Crystal  Space group  System  Method  Surface energy σ [J/m^2]
Ba2MgGa7(101) surface  P-4m2  -  ML-r2SCAN+rVV10  0.95
La3Ni3Sn(11-20) surface  P6_3/m  -  ML-r2SCAN meta-GGA  0.91
maleevite (BaSi2B2O8)  -  (001)-oriented surface  ML-r2SCAN meta-GGA  0.79
CaIrSn2(021) surface  Cmcm  -  ML-r2SCAN meta-GGA  0.89